Machine-learning estimates (not first-principles results).

compound; space group; system; theory; remark; result
AsS5Si2VY6; No. 3; -; ML-DFT-r2SCAN; -; estimated band gap 0.00 eV
Sr0.6Hf0.4O1.4/monolayer WS2 heterojunction; -; -; ML-r2SCAN with hybrid band edges; "a learned potential made the glass; this method failed a lab check"; conduction band offset (Sr0.6Hf0.4O1.4 relative to WS2) 3.24 eV
Immm CsS (101) grown on F-43m CuI (110); -; -; ML-r2SCAN+rVV10 with HSE06 band edges; -; valence-band edge of CsS above that of CuI 0.08 eV
NiSi3 on HfSiO4, interfacial oxygen 4.5 nm⁻²; -; -; ML-DFT-r2SCAN; "a learned potential made the glass; this method failed a lab check"; Φm,eff 4.39 eV
Sc0.6Zr0.4O1.7/InGaAs2 heterojunction; -; -; ML-r2SCAN with hybrid band edges; "a learned potential made the glass; this method failed a lab check"; conduction band offset (Sc0.6Zr0.4O1.7 relative to InGaAs2) 2.62 eV
B4KN4; No. 187; (10-10)-oriented surface; an ML model of the study of adsorption in HSE06+D4 (starting from r2SCAN's structures); -; adsorption energy of hydrogen from HSE06 with the D4 dispersion correction -0.69 eV
Pb15VS48; P1; -; ML-DFT-HSE06; -; high-frequency dielectric constant ε∞ 7.22
BaCdO12P4; No. 2; temperature: 300; ML-DFT-r2SCAN; -; isotopically pure average lattice thermal conductivity at room temperature (r2SCAN, BTE) 1.21 W/m·K
CuMg2O6W; No. 14; Cu_Mg–Mg_Cu double antisite, charge: 0; ML-DFT-r2SCAN; -; energy required to interchange two atoms on nearby lattice sites 0.33 eV
C10H13NO3; No. 2; (011)-oriented surface, from the bulk band edges; ML-DFT-r2SCAN; -; ionization energy 5.54 eV
Ag2Al6Ni21O33Ti; No. 143; -; ML-r2SCAN+U+rVV10; without LO-TO splitting; highest optical phonon frequency at Γ 714 cm⁻¹
β-Al0.5In0.25Ga1.25O3/β-Al0.75In0.25GaO3 on β-Al0.25Ga1.75O3(010); -; -; an ML model of a dielectric-dependent hybrid + spin-orbit coupling; this method failed a lab check; valence-band edge of β-Al0.5In0.25Ga1.25O3 above that of β-Al0.75In0.25GaO3 0.08 eV